{"compound": "Mg4OsZn", "space_group": "P6/mmm", "method": "ML-DFT (r2SCAN)", "interband ε_2 at 0.75 eV": 35.6}
{"compound": "Ba2LaMgBe2Cu2Au4", "space_group": "P2/m", "method": "ML-DFT (r2SCAN)", "interband ε_2 at 0.75 eV": 47.4}